| Compound | Symmetry | Theory | Q_LSP (−ε′/ε″) at 633 nm |
|---|---|---|---|
| In2SnBi | Pmmn | ML-r2SCAN+rVV10 | 1.17 |
| orthorhombic Fe2B4MoPd6Se2 | No. 59 | ML-r2SCAN+rVV10 | 0.07 |
| LaMgSc3Ta3 | P3m1 | ML-DFT-r2SCAN | 0.25 |
| trigonal Ni9Mg3GeC2 | No. 164 | ML-DFT-r2SCAN | 0.39 |
| monoclinic Pd2Ag3Mg3Tm4 | No. 12 | ML-DFT-r2SCAN | 0.78 |
| Mn3CoN | Pm-3m | ML-DFT-r2SCAN | 0.02 |
| orthorhombic RhTi5Ta6 | No. 71 | ML-DFT-r2SCAN | 0.28 |
| orthorhombic GaZrHf | No. 69 | ML-DFT-r2SCAN | 0.04 |
| Sc2Ca3Ag4 | P-3m1 | ML-DFT-r2SCAN | 0.85 |
| hexagonal SnPdTm | No. 189 | ML-DFT-r2SCAN | 0.09 |
| orthorhombic Ga4Cu2LaMg | No. 38 | ML-DFT-r2SCAN | 0.12 |
| orthorhombic NiZrCa | No. 46 | ML-DFT-r2SCAN | 0.16 |
| monoclinic RhMn2Se4 | No. 12 | ML-DFT-r2SCAN | 0.02 |
| hexagonal Cu6Si10Ag9Sb10 | No. 194 | ML-DFT-r2SCAN | 0.07 |
| orthorhombic Ni2Zr3Mg | No. 26 | ML-DFT-r2SCAN | 0.02 |
| CaCo4Si3 | P4/mmm | ML-DFT-r2SCAN | 0.14 |
| orthorhombic Tl3P4 | No. 65 | ML-DFT-r2SCAN | 0.06 |
| tetragonal ZnAuMg4 | No. 97 | ML-DFT-r2SCAN | 2.02 |
| SrCo2Al10 | C2/c | ML-DFT-r2SCAN | 0.01 |
| monoclinic Ga2Au5Mg4 | No. 12 | ML-DFT-r2SCAN | 1.13 |
| SrAg4Sc2 | Cmmm | ML-DFT-r2SCAN | 0.43 |
| orthorhombic SrLa3O | No. 47 | ML-r2SCAN+rVV10 | 0.74 |
| tetragonal Sn7Na3As | No. 114 | ML-DFT-r2SCAN | 0.03 |
| tetragonal Cu2Ca2Sr | No. 127 | ML-DFT-r2SCAN | 0.98 |